| Compound | Symmetry | Theory | Predicted band gap [eV] |
|---|---|---|---|
| ordered Hf2.5Ti2.5Sn3 | Amm2, orthorhombic | ML-r²SCAN | 0.00 |